Surrogate-model predictions for materials that may not exist (not simulated directly):

Calculations on amorphous Bi₀.₅₁Ta₀.₃₉B₀.₁O₀.₈₄₉N₀.₆₉₄ with ML-r2SCAN (remark: a learned potential made the glass) yield a static k value of 27.2.

Calculations on amorphous Hf76La24 oxynitride with 27% N with ML-r2SCAN (remark: a learned potential made the glass) yield a static k value of 23.2.

With ML-r2SCAN, we obtain for amorphous (Ta₂O₅)₀.₂₉(ZrO₂)₀.₄₅₂(PbO)₀.₁₈₁(SiO₂)₀.₀₇₇ (remark: a learned potential made the glass) a static k value of 19.5.

Calculations on amorphous Zr43Ge57 with ML-r2SCAN (remark: a learned potential made the glass) yield a static k value of 19.3.

Calculations on amorphous Si66B19C9H6 at 2.488 g/cm³ with ML-r2SCAN (remark: a learned potential made the glass) yield a static k value of 19.7.

Calculations on amorphous (Nb₂O₅)₀.₆₆₇(PbO)₀.₃₃₃ with ML-r2SCAN (remark: a learned potential made the glass) yield a static k value of 24.1.

With ML-r2SCAN, we obtain for amorphous (SrO)₀.₇₄(TeO₂)₀.₂₆ (remark: a learned potential made the glass) a static k value of 13.3.

Calculations on amorphous Zr48La28B24 oxide with ML-r2SCAN (remark: a learned potential made the glass) yield a static k value of 19.9.

Calculations on amorphous (TeO₂)₀.₇₄₁(Bi₂O₃)₀.₁₇₆(TiO₂)₀.₀₈₂ with ML-r2SCAN (remark: a learned potential made the glass) yield a static k value of 24.5.

With ML-r2SCAN, we obtain for amorphous Sn67W20In13 oxide (remark: a learned potential made the glass) a static k value of 14.6.

With ML-r2SCAN, we obtain for amorphous (Al₂O₃)₀.₃₅₁(TiO₂)₀.₄₈₆(SrO)₀.₁₆₂ (remark: a learned potential made the glass) a static k value of 14.0.

Calculations on amorphous Ca₀.₄₃Si₀.₃₆Al₀.₂₁O₀.₈₄₃N₀.₄₁₅ with ML-r2SCAN (remark: a learned potential made the glass) yield a static k value of 10.7.